Surrogate-model predictions

crystal, space group, system, method, remark, result
orthorhombic HfO2 (hafnium oxide), #29, Cr(i)–B(Hf), ML-predicted HSE06 hybrid DFT, shallow levels aren't counted, (+/0) donor level above the valence band 3.38 eV
wurtzite gallium nitride, #186, Mn(Ga)–Mn(Ga), estimated HSE06 hybrid DFT, shallow levels aren't counted, (2+/+) double donor level above the valence band 0.47 eV
4H-silicon carbide, -, vanadium substituting for silicon neighboring rhenium substituting for silicon, ML-predicted HSE06 hybrid DFT, shallow levels aren't counted, (+/0) donor level above the valence band 1.45 eV
HfZrO4, Pc, "Sr on Hf's site next to interstitial O, an ordered alloy", ML-predicted HSE06 hybrid DFT, shallow levels aren't counted, (0/2-) transition level above the valence band 1.61 eV
monoclinic zirconia, -, Te(O)–Sc(Zr), surrogate HSE06 hybrid DFT, shallow levels aren't counted, (+/-) transition level above the valence band 2.23 eV
w-aluminum nitride, -, As(N)–As(N), ML-predicted HSE06 hybrid DFT, shallow levels aren't counted, (3+/2+) triple donor level above the valence band 0.29 eV
alpha-quartz silica, #154, Si(i)–Zn(Si), ML-HSE06 hybrid DFT, shallow levels aren't counted, (+/0) donor level above the valence band 3.32 eV
monoclinic gallium oxide, -, H(i)–W(Ga), ML-predicted HSE06 hybrid DFT, shallow levels aren't counted, (2+/+) double donor level above the valence band 3.13 eV